Approximate values from a learned model for possibly hypothetical materials (not calculations):

Q: What does ML-r2SCAN give for Ti4AgSi4 (P-421m)?
A: The modulus of elasticity in shear is 84 GPa.

Task: estimate the ML-HSE06 result for trigonal Cl6 Pb1 Sn1 (P-31c).
Answer: predicted band gap Eg 3.72 eV

Q: What does ML-r2SCAN, quasi-harmonic to first order give for cubic Al6 Se13 Zn4 (I-43m)?
A: The αV/3 at 300 K (r2SCAN) is 7.3 10⁻⁶/K.

Q: What does ML-r2SCAN give for the tetragonal O4 Sm1 Sr1 W1 (101) surface (I4mm)?
A: The surface energy γ is 1.20 J m⁻².